Hg2SiO4 [Fd-3m] by ML-r²SCAN => bulk modulus 146 GPa
Pt2Mn5Se12 [I4_1/amd] by ML-r²SCAN => bulk modulus 45.2 GPa
MgY2CaB6O14 [Cmme] by ML-r²SCAN => bulk modulus 185 GPa
CaBF5 [C2/c] by ML-r²SCAN => bulk modulus 40.0 GPa
C14H9MnO7 [P-1] by ML-r²SCAN => bulk modulus 17.2 GPa
Pt5ZnScMg3 [P3m1] by ML-r²SCAN => bulk modulus 142 GPa
MnAg4Sm3S8 [C2/m] by ML-r²SCAN => bulk modulus 63 GPa
CrPt3Se3 [P2_1/m] by ML-r²SCAN => bulk modulus 78 GPa
GaV2In6 [Fmmm] by ML-r²SCAN => bulk modulus 65 GPa
IrBGa3 [P3m1] by ML-r²SCAN => bulk modulus 136 GPa
IrPbI6 [P-31c] by ML-r2SCAN+rVV10 => bulk modulus 15.7 GPa
Bi9Ni13La3N2O42 [P-3] by ML-r2SCAN+U => bulk modulus 135 GPa
CuNi3SrO6 [C2] by ML-r2SCAN+U => bulk modulus 134 GPa
Ni2Ge5Pd2Pt9 [C2/m] by ML-r²SCAN => bulk modulus 198 GPa
Cu3GeO5 [Pm] by ML-r²SCAN => bulk modulus 100 GPa
Y11In10Ni4SbPd2 [I4mm] by ML-r²SCAN => bulk modulus 76 GPa
Al4InCuPo8 [C2] by ML-r²SCAN => bulk modulus 29.1 GPa
MnTiP2O8 [R3] by ML-r2SCAN+U => bulk modulus 120 GPa
Ge5Sb3Te10P2Se5 [R3m] by ML-r2SCAN+rVV10 => bulk modulus 27.6 GPa
BiPb2I [I4_1/amd] by ML-r2SCAN+rVV10 => bulk modulus 33.1 GPa
Au3Pd12ZnMg2Sr6 [P-62m] by ML-r²SCAN => bulk modulus 80 GPa
HfZr14Ti [Amm2] by ML-r²SCAN => bulk modulus 93 GPa
Ir7AuN16 [P1] by ML-r²SCAN => bulk modulus 323 GPa
Th2OsSi [P21/m] by ML-r2SCAN+rVV10 => bulk modulus 106 GPa